A fitted model's guesses for real and hypothetical materials (not calculations).

crystal & theory & remark & electron barrier from the first layer into the second [eV] \\
\hline
PbTiO3/PbZr0.5Ti0.5O3 on SrZr0.5Sn0.5O3(001) & an ML model of a dielectric-dependent hybrid+SOC & this method failed a lab check & 0.73 \\
β-In0.5Ga1.5O3/β-Al0.25In0.25Ga1.5O3 on β-Al1.25Ga0.75O3(010) & an ML model of a dielectric-dependent hybrid+SOC & this method failed a lab check & 0.56 \\
PbSn$_{0.75}$Ti$_{0.25}$O$_3$/YGaO$_3$ heterostructure on a (001) Ba$_{0.5}$Sr$_{0.5}$TiO$_3$ substrate & an ML model of a dielectric-dependent hybrid+SOC & this method failed a lab check & 1.65 \\
β-Al1.25In0.25Ga0.5O3/β-Al0.25Ga1.75O3 on β-AlIn0.25Ga0.75O3(001) & an ML model of a dielectric-dependent hybrid+SOC & this method failed a lab check & -0.45 \\
β-Al$_{0.75}$Ga$_{1.25}$O$_3$/β-Al$_{0.75}$In$_{0.25}$GaO$_3$ heterostructure on a (010) β-Ga$_2$O$_3$ substrate & an ML model of a dielectric-dependent hybrid+SOC & this method failed a lab check & -0.26 \\
β-Al0.5Ga1.5O3/β-Al1.25In0.25Ga0.5O3 on β-Al0.25In0.25Ga1.5O3(010) & an ML model of a dielectric-dependent hybrid+SOC & this method failed a lab check & 0.28 \\
β-Al$_{0.5}$In$_{0.5}$GaO$_3$/β-In$_{0.25}$Ga$_{1.75}$O$_3$ heterostructure on a ($\bar{2}$01) β-Al$_{0.5}$In$_{0.25}$Ga$_{1.25}$O$_3$ substrate & an ML model of a dielectric-dependent hybrid+SOC & this method failed a lab check & -0.17 \\
Ca$_{0.5}$Pb$_{0.5}$Zr$_{0.75}$Ti$_{0.25}$O$_3$/Ba$_{0.5}$Pb$_{0.5}$SnO$_3$ heterostructure on a (001) PrScO$_3$ substrate & an ML model of a dielectric-dependent hybrid+SOC & this method failed a lab check & -1.25 \\